Machine-learning estimates, not calculations

When an AlF3(10-11) (R-3c)/Si2N2O(010) (Cmc2_1) junction is calculated with ML-r2SCAN+rVV10, the work of separation is 1.52 J/m^2.

We ran ML-r2SCAN+rVV10 on a TiSi2(010) (Fddd)/MgPdF6(0001) (R-3) junction (remark: this method failed a lab check: work of separation) and found that its work of separation is 4.07 J/m^2.

We ran ML-r2SCAN+rVV10 on a PrMg(100) (Pm-3m)/LiZn(111) (Fd-3m) junction and found that its work of separation is 1.35 J/m^2.

When an YScO3(001) (Pnma)/ZnF2(100) (P4_2/mnm) junction is calculated with ML-r2SCAN+rVV10, the work of separation is 2.35 J/m^2.